Estimates for ideal, clean interfaces

R-3c Ni3C(01-12) on Immm Na2PtO2(001) by surrogate r²SCAN+rVV10 (remark: this method failed a lab check: work of separation) → ideal work of separation 1.8 J m⁻²
magnesium germanide (110) [Fm-3m] with an Ir3Ge7(110) [Im-3m] overlayer by surrogate r²SCAN+rVV10 (remark: this method failed a lab check: work of separation) → ideal work of separation 1.9 J m⁻²
I4/mmm In(101) on R-3 CaPtF6(11-20) by surrogate r²SCAN+rVV10 (remark: this method failed a lab check: work of separation) → ideal work of separation 1.1 J m⁻²
PZT 50/50 (100) [I4mm] [perovskite (110)] with a ZrIr3(100) [Pm-3m] overlayer by surrogate r²SCAN+rVV10 (remark: this method failed a lab check: work of separation) → ideal work of separation 2.5 J m⁻²
platinum silicide (011) [Pnma] with a Hf3Si2(100) [P4/mbm] overlayer by surrogate r²SCAN+rVV10 → ideal work of separation 3.5 J m⁻²
Y2BiO2(001) [I4/mmm] with an yttrium disilicide (10-11) [P6/mmm] overlayer by surrogate r²SCAN+rVV10 → ideal work of separation 1.9 J m⁻²
yttrium fluoride (010) [Pnma] with a MnPd(101) [P4/mmm] overlayer by surrogate r²SCAN+rVV10 (remark: this method failed a lab check: work of separation) → ideal work of separation 0.5 J m⁻²
scandium disilicate (110) [C2/m] with a niobium carbide (100) [Fm-3m] overlayer by surrogate r²SCAN+rVV10 (remark: this method failed a lab check: work of separation) → ideal work of separation 1.3 J m⁻²
AgMg(110) on sodium tantalate (010) by surrogate r²SCAN+rVV10 (remark: this method failed a lab check: a work of adhesion's change between two substrates) → ideal work of separation 0.7 J m⁻²
LaCuO3(10-14) [R-3c] with a HfMo2(110) [Fd-3m] overlayer by surrogate r²SCAN+rVV10 → ideal work of separation 5.9 J m⁻²
beryllium diphosphide (11-1) [C2/c] with a PtAl(111) [P213] overlayer by surrogate r²SCAN+rVV10 (remark: this method failed a lab check: work of separation) → ideal work of separation 2.2 J m⁻²
lanthanum(001) on baddeleyite-structured hafnium oxide (−111) by surrogate r²SCAN+rVV10 (remark: this method failed a lab check: a work of adhesion's change between two substrates) → ideal work of separation 1.5 J m⁻²
TiTc(100) [Pm-3m] with a copper(110) [Fm-3m] overlayer by surrogate r²SCAN+rVV10 → ideal work of separation 3.8 J m⁻²
Pm-3m SmRh(100) on R-3m NaInS2(10-14) by surrogate r²SCAN+rVV10 (remark: this method failed a lab check: work of separation) → ideal work of separation 2 J m⁻²
Pm-3m Ba3SnO(100) on P4/mmm MnPt(001) by surrogate r²SCAN+rVV10 → ideal work of separation 1.9 J m⁻²
sodium(110) [Im-3m] with a Nb6C5(11-1) [C2/m] overlayer by surrogate r²SCAN+rVV10 → ideal work of separation 1.4 J m⁻²